* Ga2Sr3O6 (space group I4/mmm), P-on-O substitution: ML-r2SCAN with HSE06 band edges (remark: further charges may be stable) charge-state transition level (0/−) referenced to the VBM 2.2 eV